Properties predicted by machine learning for possibly hypothetical materials (not first-principles results).

a-Se-Ge-Sb (35 at.% Ge and 12 at.% Sb, balance Se) / ML-DFT-r2SCAN (remark: a learned potential made the glass) / static relative permittivity: 19.9
Ti17Si18 (C2/m), (100) surface / ML-RPBE / Ead of H using RPBE: -0.28 eV